Calculated results with some random noise added

Within approximate r2SCAN, interstitial Co atoms with charge +2 in HfO2 (space group P21/c) (monoclinic, unpaired electrons: 1) (remark: If the spin changes on the way, to 3 unpaired electrons, the barrier in r2SCAN could be as low as 3.10 eV; If the spin changes on the way, to 3 unpaired electrons, the barrier in HSE06 could be as low as 2.89 eV) is found to have a migration enthalpy (along [1 0 1]) of 3.47 eV.